formula, symmetry, system, functional, remark, result
CaDyTaWN4, Pmma, -, ML-r²SCAN, -, enthalpy of formation -1.4 eV/atom
ZnS, P63mc, S_{Zn} center, ML-HSE, further charges may be stable, acceptor ionization energy (0/-) 2.0 eV
Y3RuGa3, C2/m, -, ML-r²SCAN, -, ωp 2.3 eV
(110) Sr3Si4Ge5Se18 surface, Pna21, -, ML-RPBE, -, E_ads(N) from RPBE 1.1 eV
(11-20) ErAl2Ge2 surface, P-3m1, -, ML-r²SCAN, -, vacuum work function 4.2 eV
AlVO4, I-43d, -, ML-HSE, -, static relative permittivity 4.2
Sc3As3Ir2S3O21, Cc, "As/Sc site exchange, charge: 0", ML-r²SCAN, -, formation energy of a close antisite pair 2.0 eV
NiMnP2O7, C2, -, ML-HSE, -, estimated energy band gap 4.9 eV